# Values estimated by a neural network for known or invented materials (not calculations)

At the ML-r2SCAN+U and HSE06 level, La2InCoO6 (R-3) shows an electronic part of the relative permittivity (ε$_{el}$) of 4.96.

According to ML-r2SCAN, Mo in dilute solid solution in hexagonal Ti (P6$_3$/mmc) has an E$_{sol}$ relative to the pure solute element of 0.59 eV.